Machine-learning estimates

With ML-r2SCAN, we obtain for ErZn12/AlN(10-10) an interfacial energy σ of 1.9 J/m2.
Calculations on V3Sn on Ga2AsP(001) with ML-r2SCAN yield an interfacial energy σ of 0.4 J/m2.
With ML-r2SCAN, we obtain for BaGe6/β-Ga2O3(001) an interfacial energy σ of -0.6 J/m2.
Calculations on OsO2/diamond(100) with ML-r2SCAN yield an interfacial energy σ of 2.4 J/m2.
Calculations on RhBi2 on H-terminated diamond(110) with ML-r2SCAN yield an interfacial energy σ of -0.3 J/m2.
Calculations on TaC/6H-SiC(000-1) with ML-r2SCAN yield an interfacial energy σ of 1.7 J/m2.
Calculations on TiNi2Ga/Ge(111) with ML-r2SCAN yield an interfacial energy σ of 0.5 J/m2.
Calculations on Rh2Ge/SiGe(110) with ML-r2SCAN yield an interfacial energy σ of -0.2 J/m2.
Calculations on Mo3Ga/BeTe(001) with ML-r2SCAN yield an interfacial energy σ of 1.7 J/m2.
Calculations on CaSn3/GaAs(110) with ML-r2SCAN yield an interfacial energy σ of 0.1 J/m2.
Calculations on NiSi/ZnTe(110) with ML-r2SCAN yield an interfacial energy σ of 1.4 J/m2.
Calculations on AuCu/BAs(110) with ML-r2SCAN yield an interfacial energy σ of 1.3 J/m2.
With ML-r2SCAN, we obtain for NiGa/ZnO(000-1) an interfacial energy σ of 1.1 J/m2.
With ML-r2SCAN, we obtain for NbCr2/ZnTe(110) an interfacial energy σ of 1.1 J/m2.
With ML-r2SCAN, we obtain for PdTe/InAs(110) an interfacial energy σ of 0.5 J/m2.
Calculations on Sc5Si3/c-BN(001) with ML-r2SCAN yield an interfacial energy σ of 2.6 J/m2.
Calculations on NbRh/BeTe(001) with ML-r2SCAN yield an interfacial energy σ of 0.9 J/m2.
With ML-r2SCAN, we obtain for Nb3In/O-terminated diamond(100) an interfacial energy σ of -4.2 J/m2.
With ML-r2SCAN, we obtain for AuPb2/diamond(100) an interfacial energy σ of 4.7 J/m2.
Calculations on Cr3Si/AlGaAs2(110) with ML-r2SCAN yield an interfacial energy σ of 2.1 J/m2.
With ML-r2SCAN, we obtain for Co2Si/CdZnTe2(110) an interfacial energy σ of 1.6 J/m2.
With ML-r2SCAN, we obtain for La2Sn5/ZnSe(001) an interfacial energy σ of -0.7 J/m2.
With ML-r2SCAN, we obtain for CoGa3/AlGaSb2(001) an interfacial energy σ of 0.8 J/m2.
With ML-r2SCAN, we obtain for NbAl3/AlSb(001) an interfacial energy σ of 1.4 J/m2.